ML-r²SCANh gives trigonal InMg$_{7}$N$_{17}$Zr$_{9}$ (P3m1) a high-frequency relative permittivity of 7.42. ML-HSE06 gives cubic Co$_{3}$LaO$_{12}$Sc$_{4}$ (Im-3) a high-frequency relative permittivity of 5.10. ML-HSE06 predicts that monoclinic GeNb$_{2}$O$_{5}$S (Cc) has a high-frequency relative permittivity of 6.42. ML-r²SCAN+rVV10 and HSE06 gives hexagonal Br$_{9}$Os$_{2}$Rb$_{3}$ (P6$_{3}$/mmc) a high-frequency relative permittivity of 4.00. ML-HSE06 gives tetragonal HgRb$_{2}$SnTe$_{4}$ (I-42m) a high-frequency relative permittivity of 6.97. ML-r²SCAN predicts that triclinic O$_{34}$Sn$_{16}$SrTi (P-1) has an ion-clamped dielectric constant (r²SCAN) of 4.49. ML-r²SCAN gives orthorhombic BBe$_{2}$GaO$_{5}$ (Imma) a high-frequency relative permittivity of 3.20. ML-HSE06 gives sodalite-type Al$_{6}$O$_{12}$SeSr$_{4}$ a high-frequency relative permittivity of 2.71. ML-HSE06 predicts that monoclinic nickel selenate (P2$_{1}$/c) has a high-frequency relative permittivity of 3.32. ML-r²SCAN predicts that trigonal LiSScSe (P3m1) has an ion-clamped dielectric constant (r²SCAN) of 5.87. ML-HSE06 predicts that Cr2O(PO4) (Pnma) has a high-frequency relative permittivity of 3.65. ML-r²SCAN gives orthorhombic AuO$_{2}$RbTl$_{2}$ (Pnma) a high-frequency relative permittivity of 5.90. ML-r²SCAN+rVV10 and HSE06 gives monoclinic As$_{2}$MnS$_{4}$ (C2/m) a high-frequency relative permittivity of 8.7. ML-r²SCAN and r²SCAN+rVV10 gives orthorhombic CdGaSbSe (Pca2$_{1}$) a high-frequency relative permittivity of 9.9. ML-HSE06 gives monoclinic Bi$_{2}$CoO$_{6}$Ti (Pm) a high-frequency relative permittivity of 5.47. ML-HSE06, on the structure from r²SCAN+U gives triclinic AgCa$_{3}$FeMgO$_{14}$Si$_{4}$ (P1) a high-frequency relative permittivity of 2.99.